Estimated by a model fitted to DFT

Rh (111) on top of Mo$_2$B (101) (CuAl2 type)
functional: ML-r2SCAN+rVV10
remark: this method has passed no lab check, and failed one on pairs that react
W$_{sep}$: 5.14 J/m2

TiIr$_3$ (110) (Pm$\bar{3}$m) on top of Ba$_2$SnO$_4$ (001) (I4/mmm)
functional: ML-r2SCAN+rVV10
remark: this method failed a lab check: work of separation
W$_{sep}$: 1.09 J/m2

Ti$_8$C$_5$ (0001) (R$\bar{3}$m) on top of CuTe (001) (Pmmn)
functional: ML-r2SCAN+rVV10
W$_{sep}$: 2.58 J/m2

Im-3m K(110) on R-3m PtCoO2(0001)
functional: ML-r2SCAN+rVV10
W$_{sep}$: 2.78 J/m2